Surrogate-model predictions

* 4H-SiC, interstitial Na atom paired with substitutional As on the Si site at nearest-neighbour distance: ML-estimated HSE06 binding energy of the complex formed via As_Si(+1) + Na_i(+1) → As_Si–Na_i(+2) -0.45 eV